Surrogate-model predictions for materials that may not exist (not simulated directly):

formula & symmetry & system & method & result \\
\hline
RbPd2O2 & C2/c & - & ML-r²SCAN & shear modulus 21.1 GPa \\
glassy S₇₀Sb₂₀Se₁₀ & - & - & an ML model of a learned potential & mass per unit volume 3.31 g/cm^3 \\
Zn₄SnO₅ & #61 & O diffusion via vacancies, ion charge: -2, path: the easiest & ML-r2SCAN on a learned potential's paths & migration energy 0.90 eV \\
ScPdZn & P21/c & (110) surface & ML-r²SCAN & electron work function 3.79 eV \\